Approximate values: calculated results with some random noise added.

Q: What is the approximate r2SCAN interface segregation energy E_seg with respect to bulk Ge for sulfur replacing germanium or silicon at the interface between the Ge layer and the Si0.25Ge0.75(001) substrate (0.79×10¹⁴ per cm²) (remark: the alloy is an ordered stand-in)? A: -0.1 eV.
Based on approximate r2SCAN+rVV10 with HSE06 band edges, the VBO (Cu2CdGeTe4 − SiC) for I-42m Cu2CdGeTe4(001) on F-43m SiC(100) is estimated at 1.99 eV.
Applied to a defect pair of a Ge substitutional on Si and a N substitutional on O in α-quartz SiO2, approximate r2SCAN gives the association energy ((Ge_Si-N_O)[0] formed from Ge_Si[0] + N_O[0], positive means attraction) as 0.69 eV.
If approximate r2SCAN is used for Sn migration by the interstitial mechanism in Y2O3 (Ia-3, bixbyite, charge +4), the resulting ΔE_m for 3D migration is about 1.43 eV.
As for cubic GaSb (110) contacted by cubic NiMnSb (110) (remark: this method failed a lab check: a barrier's change between two metals on one substrate), the Φ_Bn with approximate r2SCAN+rVV10 with HSE06 band edges comes out at about 0.28 eV.
If approximate r2SCAN (VASP, relaxed) is used for wide sample 3 of the a-Ti0.50(Si,Ge)0.50/Si0.5Ge0.5 contact stack with one Si atom of the amorphous film (site 11, adjacent to 7 Ti and 3 Si) replaced by Sb, the resulting segregation energy E_seg from the bulk is about -1.29 eV.
Note on Te on Si's site next to interstitial F in diamond cubic Si (Fd-3m): association energy ((Te_Si-F_i)[0] formed from Te_Si[+] + F_i[−], positive means attraction) with approximate HSE06 is about 1.0 eV.
For a defect pair of a F substitutional on O and a La substitutional on Hf in baddeleyite-type HfO2, we find the approximate HSE06 metastable (2−/−) CTL above the VBM to be about 5.85 eV.
For the junction between In0.125Ga0.875As0.5625Sb0.4375 and Al0.25Ga0.75As0.5Sb0.5 on a (001) GaP0.375Sb0.625 substrate, the approximate HSE06 + spin-orbit coupling VBO (In0.125Ga0.875As0.5625Sb0.4375 − Al0.25Ga0.75As0.5Sb0.5) is 0.2 eV.
For migration of the Pt_Ru–Vac_Ru pair in hcp Ru (P6_3/mmc), we find the approximate r2SCAN diffusion activation energy to be 5.13 eV.
Turning to B2 ErMg (100) on tetragonal BaSrTi2O6 (110) [perovskite (100)] (remark: this method failed a lab check: work of separation), the approximate r2SCAN+rVV10 interface separation energy amounts to about 2.84 J/m².
The approximate r2SCAN ΔE (main interface site → interfacial interstitial site) for S_Ge or S_Si at the Si0.5Ge0.5/Si(110) interface (1.19×10¹⁴ per cm²) (remark: the alloy is an ordered stand-in) is 0.02 eV.
With exchange and correlation described by approximate HSE06, the (3+/4+) CTL above the VBM for a defect pair of a N substitutional on O and a Sr substitutional on Hf in monoclinic HfO2 (P2_1/c) (remark: the host may rearrange around N_O–Sr_Hf(+4); N_O–Sr_Hf(+4) may not be converged) is 0.2 eV.
This section concerns orthorhombic Si2N2O (110) contacted by orthorhombic NiGe (011) (remark: this method failed a lab check: a barrier's change between two metals on one substrate), whose Φ_Bp in approximate r2SCAN+rVV10 with HSE06 band edges is about 2.46 eV.
